orthorhombic Sr₂MgO₂(SO₄) [Pmma]; ML-r2SCAN shifted to the HSE06 gap; refractive index n (λ = 589 nm) 1.7
triclinic BaSr₃Ge₄O₁₂ [P1]; an ML model of an independent-particle absorption spectrum (r2SCAN, shifted to HSE06's gap); refractive index n (λ = 589 nm) 1.8
orthorhombic RbBaAs [Pnma]; ML-r2SCAN+rVV10 shifted to the HSE06 gap; refractive index n (λ = 589 nm) 3.2
BaVO3Cl [Pmn21]; ML-r2SCAN shifted to the HSE06 gap; refractive index n (λ = 589 nm) 2.1
Fe4P6N12S [P1]; ML-r2SCAN shifted to the HSE06 gap; refractive index n (λ = 589 nm) 2.1
triclinic C₂₀H₂₄NaN₁₈S₈ [P-1]; ML-r2SCAN+rVV10 shifted to the HSE06 gap; refractive index n (λ = 589 nm) 2.0
monoclinic AgAl₂Te₃I [Cm]; ML-r2SCAN+rVV10 shifted to the HSE06 gap; refractive index n (λ = 589 nm) 2.8
CsVCo2Br8 [P-1]; ML-r2SCAN+U+rVV10 shifted to the HSE06 gap; refractive index n (λ = 589 nm) 2.1